{"compound": "crystalline Ir3Ru gate electrode on amorphous Al2O3, with 2 interfacial O atoms per nm²", "method": "ML-DFT (r2SCAN)", "remark": "a learned potential made the glass; this method failed a lab check", "effective work function [eV]": 5.50}
{"compound": "crystalline MoNbN2 gate electrode on amorphous ZrO2, with 2 interfacial O atoms per nm²", "method": "ML-DFT (r2SCAN)", "remark": "a learned potential made the glass; this method failed a lab check", "effective work function [eV]": 4.31}
{"compound": "OsRu on amorphous HfSiO4 with 7 O/nm² between them", "method": "ML-DFT (r2SCAN)", "remark": "a learned potential made the glass; this method failed a lab check", "effective work function [eV]": 5.88}
{"compound": "Tc3Ni gate electrode on amorphous ZrO2", "method": "ML-DFT (r2SCAN)", "remark": "a learned potential made the glass; this method failed a lab check", "effective work function [eV]": 4.30}
{"compound": "crystalline WAlC2 gate electrode on amorphous SiO2", "method": "ML-DFT (r2SCAN)", "remark": "a learned potential made the glass; this method failed a lab check", "effective work function [eV]": 4.13}
{"compound": "Al3Zr gate electrode on amorphous ZrO2", "method": "ML-DFT (r2SCAN)", "remark": "a learned potential made the glass; this method failed a lab check", "effective work function [eV]": 3.69}
{"compound": "PbV gate electrode on amorphous Al2O3", "method": "ML-DFT (r2SCAN)", "remark": "a learned potential made the glass; this method failed a lab check", "effective work function [eV]": 4.23}
{"compound": "crystalline Nb3Al gate electrode on amorphous ZrO2, with 7 interfacial O atoms per nm²", "method": "ML-DFT (r2SCAN)", "remark": "a learned potential made the glass; this method failed a lab check", "effective work function [eV]": 3.88}
{"compound": "La3Ta on amorphous SiO2", "method": "ML-DFT (r2SCAN)", "remark": "a learned potential made the glass; this method failed a lab check", "effective work function [eV]": 3.11}
{"compound": "Ru gate electrode on amorphous HfSiO4, with 7 interfacial O atoms per nm²", "method": "ML-DFT (r2SCAN)", "remark": "a learned potential made the glass; this method failed a lab check", "effective work function [eV]": 5.81}
{"compound": "PtSr gate electrode on amorphous Al2O3, with 7 interfacial O atoms per nm²", "method": "ML-DFT (r2SCAN)", "remark": "a learned potential made the glass; this method failed a lab check", "effective work function [eV]": 3.92}
{"compound": "crystalline PtV gate electrode on amorphous ZrO2, with 7 interfacial O atoms per nm²", "method": "ML-DFT (r2SCAN)", "remark": "a learned potential made the glass; this method failed a lab check", "effective work function [eV]": 4.78}
{"compound": "TaSi on amorphous ZrO2", "method": "ML-DFT (r2SCAN)", "remark": "a learned potential made the glass; this method failed a lab check", "effective work function [eV]": 4.05}
{"compound": "crystalline Zr3Au gate electrode on amorphous HfO2, with 4.5 interfacial O atoms per nm²", "method": "ML-DFT (r2SCAN)", "remark": "a learned potential made the glass; this method failed a lab check", "effective work function [eV]": 3.62}
{"compound": "largely disordered BeIr gate electrode on amorphous HfO2, with 2 interfacial O atoms per nm²", "method": "ML-DFT (r2SCAN)", "remark": "a learned potential made the glass; this method failed a lab check", "effective work function [eV]": 4.45}
{"compound": "TaOs gate electrode on amorphous HfO2", "method": "ML-DFT (r2SCAN)", "remark": "a learned potential made the glass; this method failed a lab check", "effective work function [eV]": 3.94}
{"compound": "Pb3Au on amorphous HfO2", "method": "ML-DFT (r2SCAN)", "remark": "a learned potential made the glass; this method failed a lab check", "effective work function [eV]": 4.11}
{"compound": "GaTl gate electrode on amorphous Al2O3", "method": "ML-DFT (r2SCAN)", "remark": "a learned potential made the glass; this method failed a lab check", "effective work function [eV]": 3.83}
{"compound": "AlOs gate electrode on amorphous HfO2, with 4.5 interfacial O atoms per nm²", "method": "ML-DFT (r2SCAN)", "remark": "a learned potential made the glass; this method failed a lab check", "effective work function [eV]": 4.10}
{"compound": "crystalline Ta3MoN4 gate electrode on amorphous Al2O3, with 7 interfacial O atoms per nm²", "method": "ML-DFT (r2SCAN)", "remark": "a learned potential made the glass; this method failed a lab check", "effective work function [eV]": 5.76}
{"compound": "crystalline Nb3Pb gate electrode on amorphous ZrO2", "method": "ML-DFT (r2SCAN)", "remark": "a learned potential made the glass; this method failed a lab check", "effective work function [eV]": 3.77}
{"compound": "NbV on amorphous HfO2", "method": "ML-DFT (r2SCAN)", "remark": "a learned potential made the glass; this method failed a lab check", "effective work function [eV]": 3.72}
{"compound": "AlNb on amorphous Al2O3", "method": "ML-DFT (r2SCAN)", "remark": "a learned potential made the glass; this method failed a lab check", "effective work function [eV]": 3.79}
{"compound": "TaBi on amorphous SiO2", "method": "ML-DFT (r2SCAN)", "remark": "a learned potential made the glass; this method failed a lab check", "effective work function [eV]": 4.08}